According to ML-DFT-r2SCAN, V<sub>2</sub>Zn<sub>2</sub>Ga<sub>2</sub>Te<sub>2</sub>O<sub>17</sub> (P-1) (at a temperature of 300 K) has a median group velocity of heat-carrying phonons of 3.2 km/s. At the ML-r2SCAN+U level, BaMn(SeO4)2 (P-1) (at 300 K) shows a median group velocity of heat-carrying phonons of 2.1 km/s. At the ML-r2SCAN+rVV10 level, Cd3Cu10Hg2Ge5Se15S5 (P-1) (at 300 K) shows a median group velocity of heat-carrying phonons of 1.8 km/s. According to ML-DFT-r2SCAN, Sr2V2O7 (C2/m) (at 300 K) has a median group velocity of heat-carrying phonons of 2.5 km/s. At the ML-r2SCAN+rVV10 level, Al<sub>3</sub>Cd<sub>4</sub>GaSb<sub>4</sub>Te<sub>4</sub> (Ima2) (at a temperature of 300 K) shows a median group velocity of heat-carrying phonons of 1.7 km/s. According to ML-DFT-r2SCAN, Ca2P2O7 (P-1) (at 300 K) has a median group velocity of heat-carrying phonons of 3.0 km/s. According to ML-DFT-r2SCAN, Ca<sub>2</sub>BN<sub>2</sub>Br (R-3m) (at a temperature of 300 K) has a median group velocity of heat-carrying phonons of 2.6 km/s. According to ML-r2SCAN+rVV10, HgPr<sub>4</sub>P<sub>4</sub>S (R3m) (at a temperature of 300 K) has a median group velocity of heat-carrying phonons of 2.0 km/s. According to ML-r2SCAN+rVV10, ZnGa<sub>2</sub>Te<sub>3</sub>Se (P1) (at a temperature of 300 K) has a median group velocity of heat-carrying phonons of 1.9 km/s. According to ML-r2SCAN+rVV10, AgGaPuSe<sub>4</sub> (I-4) (at a temperature of 300 K) has a median group velocity of heat-carrying phonons of 1.5 km/s. At the ML-r2SCAN+U level, HfFeBiMo3O9 (Cm) (at 300 K) shows a median group velocity of heat-carrying phonons of 2.4 km/s. At the ML-DFT-r2SCAN level, FrBaBO3 (C2/m) (at 300 K) shows a median group velocity of heat-carrying phonons of 1.6 km/s.